Surrogate-model predictions

| Crystal | Case | Method | Result |
|---|---|---|---|
| corundum (Al2O3) | nearest-neighbor pair of a P atom occupying an Al site and Cl in place of one O atom | surrogate HSE06 | binding energy evaluated at mid-gap -0.51 eV |
| litharge-type SnO | arsenic on the oxygen site paired with an iron atom occupying a tin site | ML-estimated HSE06 | Fermi-level-dependent binding energy at mid-gap 0.57 eV |